Ba3Sc12Mn3Ga12Co10 (Pmma) | ML-r2SCAN | predicted band gap: 0.0 eV